Predictions of a model fitted to DFT for materials that may not exist (not first-principles results)

Compound & Method & Remark & ΦBn [eV] \\
\hline
monoclinic Y₂SiO₅ (111̄) covered by cubic HoHg (110) & ML-r2SCAN+rVV10 with HSE06 band edges & this method failed a lab check; 4f levels left out & 1.36 \\